Q: What does an ML model of a dielectric-dependent hybrid + spin-orbit coupling give for the interface of AgNbO3 with CaZr0.5Ge0.5O3 on LaInO3(001) (remark: this method failed a lab check)?
A: The band offset CBM(CaZr0.5Ge0.5O3) − CBM(AgNbO3) is 2.5 eV.

Task: estimate the ML model of a dielectric-dependent hybrid + spin-orbit coupling result for the interface of β-Al0.75In0.25GaO3 with β-(Al0.25Ga0.75)2O3 on β-Al1.25Ga0.75O3(010) (remark: this method failed a lab check).
Answer: band offset CBM(β-Al0.5Ga1.5O3) − CBM(β-Al0.75In0.25GaO3) 0.0 eV

Task: estimate the ML model of a dielectric-dependent hybrid + spin-orbit coupling result for the interface of NaTaO3 with La0.5Y0.5ScO3 on AgTaO3(001) (remark: this method failed a lab check).
Answer: band offset CBM(La0.5Y0.5ScO3) − CBM(NaTaO3) 2.3 eV

Task: estimate the ML model of a dielectric-dependent hybrid + spin-orbit coupling result for the interface of KNbO3 with SrHfO3 on KTaO3(001) (remark: this method failed a lab check).
Answer: band offset CBM(SrHfO3) − CBM(KNbO3) 3.1 eV

Q: What does an ML model of a dielectric-dependent hybrid + spin-orbit coupling give for β-In0.25Sc1.75O3/β-Al1.5In0.5O3 on β-Ga2O3(−201) (remark: this method failed a lab check)?
A: The band offset CBM(β-Al1.5In0.5O3) − CBM(β-In0.25Sc1.75O3) is -0.4 eV.

Task: estimate the ML model of a dielectric-dependent hybrid + spin-orbit coupling result for K0.5Ag0.5NbO3/CaZrO3 on Sr0.5Ca0.5ZrO3(001) (remark: this method failed a lab check).
Answer: band offset CBM(CaZrO3) − CBM(K0.5Ag0.5NbO3) 2.6 eV

Task: estimate the ML model of a dielectric-dependent hybrid + spin-orbit coupling result for the interface of β-Al0.5In0.5GaO3 with β-AlGaO3 on β-Al0.75Ga1.25O3(−201) (remark: this method failed a lab check).
Answer: band offset CBM(β-AlGaO3) − CBM(β-Al0.5In0.5GaO3) 0.9 eV

Q: What does an ML model of a dielectric-dependent hybrid + spin-orbit coupling give for the interface of LaLuO3 with Ca0.5Pb0.5HfO3 on KTaO3(001) (remark: this method failed a lab check)?
A: The band offset CBM(Ca0.5Pb0.5HfO3) − CBM(LaLuO3) is -1.7 eV.

Q: What does an ML model of a dielectric-dependent hybrid + spin-orbit coupling give for the interface of β-Al0.5In0.25Ga1.25O3 with β-(Al0.25Ga0.75)2O3 on β-Al0.25In0.25Ga1.5O3(010) (remark: this method failed a lab check)?
A: The band offset CBM(β-Al0.5Ga1.5O3) − CBM(β-Al0.5In0.25Ga1.25O3) is 0.2 eV.

Q: What does an ML model of a dielectric-dependent hybrid + spin-orbit coupling give for the interface of Ba0.5Pb0.5HfO3 with Ba0.5Sr0.5HfO3 on Ba0.5Sr0.5HfO3(001) (remark: this method failed a lab check)?
A: The band offset CBM(Ba0.5Sr0.5HfO3) − CBM(Ba0.5Pb0.5HfO3) is 0.9 eV.

Q: What does an ML model of a dielectric-dependent hybrid + spin-orbit coupling give for CaSnO3/K0.5Ag0.5Ta0.25Nb0.75O3 on Ba0.5Ca0.5HfO3(001) (remark: this method failed a lab check)?
A: The band offset CBM(K0.5Ag0.5Ta0.25Nb0.75O3) − CBM(CaSnO3) is -0.7 eV.

Q: What does an ML model of a dielectric-dependent hybrid + spin-orbit coupling give for the interface of LaAl0.75Sc0.25O3 with Sr0.5Pb0.5HfO3 on K0.5Ag0.5TaO3(001) (remark: this method failed a lab check)?
A: The band offset CBM(Sr0.5Pb0.5HfO3) − CBM(LaAl0.75Sc0.25O3) is -1.3 eV.

Q: What does an ML model of a dielectric-dependent hybrid + spin-orbit coupling give for the interface of LaScO3 with K0.5Na0.5Ta0.75Nb0.25O3 on PbZr0.75Sn0.25O3(001) (remark: this method failed a lab check)?
A: The band offset CBM(K0.5Na0.5Ta0.75Nb0.25O3) − CBM(LaScO3) is -2.6 eV.

Task: estimate the ML model of a dielectric-dependent hybrid + spin-orbit coupling result for LaAl0.5In0.5O3/KTaO3 on La0.5Bi0.5LuO3(001) (remark: this method failed a lab check).
Answer: band offset CBM(KTaO3) − CBM(LaAl0.5In0.5O3) -2.2 eV

Task: estimate the ML model of a dielectric-dependent hybrid + spin-orbit coupling result for β-Al1.25In0.5Ga0.25O3/β-Al0.5Ga1.5O3 on β-Al0.25Ga1.75O3(001) (remark: this method failed a lab check).
Answer: band offset CBM(β-Al0.5Ga1.5O3) − CBM(β-Al1.25In0.5Ga0.25O3) 0.0 eV

Q: What does an ML model of a dielectric-dependent hybrid + spin-orbit coupling give for KNbO3/LaAl0.25Sc0.75O3 on SrSnO3(001) (remark: this method failed a lab check)?
A: The band offset CBM(LaAl0.25Sc0.75O3) − CBM(KNbO3) is 3.3 eV.